Surrogate-model predictions

Compound, Theory, Remark, Work of separation W_sep [J m-2]
film of tetragonal BaMoO4(001) on tetragonal LiOH(001), ML-predicted r²SCAN+rVV10, -, 0.35
Pnma MoGe2(001) on Fm-3m TaN(100), ML-predicted r²SCAN+rVV10, -, 2.73
film of C49 ZrSi2(021) on orthorhombic PtGe(101), ML-predicted r²SCAN+rVV10, -, 2.75
film of Ir(111) on Ta2O5(100) (B-type pentoxide structure), ML-predicted r²SCAN+rVV10, this method failed a lab check: a work of adhesion's change between two substrates, 1.11
film of orthorhombic Cr3C2(100) on trigonal Sc2C(0001), ML-predicted r²SCAN+rVV10, -, 3.48
film of cubic Yb(110) on trigonal NiTe2(0001), ML-predicted r²SCAN+rVV10, -, 2.07
film of fcc Pd(100) on trigonal Ta2C(01-11), ML-predicted r²SCAN+rVV10, -, 4.35
Im-3m Na(110) on P-31m CaSb2O6(10-11), ML-predicted r²SCAN+rVV10, this method failed a lab check: work of separation, 2.09
film of tetragonal Sr2TiO4(001) on rhombohedral RbLaO2(10-14), ML-predicted r²SCAN+rVV10, -, 1.34
P6/mmm ScB2(0001) on P4/mbm V3B2(201), ML-predicted r²SCAN+rVV10, -, 6.12
film of L12 ScRh3(100) on orthorhombic GeS(001), ML-predicted r²SCAN+rVV10, this method failed a lab check: work of separation, 2.48
film of bcc Na(111) on cubic ScF3(110), ML-predicted r²SCAN+rVV10, this method failed a lab check: work of separation, 0.57
Fm-3m Co2MnSn(100) on P4/mmm NbRu(101), ML-predicted r²SCAN+rVV10, -, 4.67
film of hexagonal Mg(10-10) on rhombohedral ZnSnF6(01-12), ML-predicted r²SCAN+rVV10, this method failed a lab check: work of separation, 3.47
film of orthorhombic Nb5B6(010) on β′-NbRu(110), ML-predicted r²SCAN+rVV10, -, 5.09
film of tetragonal MnF2(100) on rhombohedral Fe2O3(01-12), ML-predicted r²SCAN+rVV10, -, 1.15
film of cubic YH2(111) on trigonal SnS2(0001), ML-predicted r²SCAN+rVV10, this method failed a lab check: work of separation, 2.12
film of cubic PbS(100) on cubic SnTe(100), ML-predicted r²SCAN+rVV10, -, 0.38
film of tetragonal FePt(001) on CsCl-type ThTe(110), ML-predicted r²SCAN+rVV10, -, 3.4
film of Cd(0001) on LaGaO3(100) (orthorhombic perovskite structure), ML-predicted r²SCAN+rVV10, this method failed a lab check: a work of adhesion's change between two substrates, 0.66
film of Ce(111) on KBr(110) (rock salt structure), ML-predicted r²SCAN+rVV10, this method failed a lab check: a work of adhesion's change between two substrates, 0.49
film of W(110) on ZnAl2O4(001) (spinel structure), ML-predicted r²SCAN+rVV10, this method failed a lab check: a work of adhesion's change between two substrates, 1.57
film of orthorhombic YGe(001) on L12 VRh3(100), ML-predicted r²SCAN+rVV10, -, 3.34
film of hexagonal Pt2B(0001) on bcc W(110), ML-predicted r²SCAN+rVV10, -, 5.36
film of rhombohedral Sb(0001) on orthorhombic ScGe2(021), ML-predicted r²SCAN+rVV10, -, 0.75
film of CsCl-type SmRh(111) on cubic GaSb(111)A, ML-predicted r²SCAN+rVV10, this method failed a lab check: work of separation, 2.32
film of α-V2C(010) on cubic MgPd(111), ML-predicted r²SCAN+rVV10, -, 3.25
film of hexagonal Ru(0001) on rhombohedral IrF3(01-12), ML-predicted r²SCAN+rVV10, this method failed a lab check: work of separation, 1.83
film of hexagonal MgB2(10-11) on AlB2-type YSi2(10-10), ML-predicted r²SCAN+rVV10, -, 1.98
film of cubic CoAl(110) on cubic Ag3PO4(110), ML-predicted r²SCAN+rVV10, this method failed a lab check: work of separation, 2.14
film of rhombohedral MnTiO3(01-12) on hexagonal K3As(10-10), ML-predicted r²SCAN+rVV10, -, 0.73
Pn-3m Cu2O(110) on P212121 Ag2GeO3(001), ML-predicted r²SCAN+rVV10, -, 1.73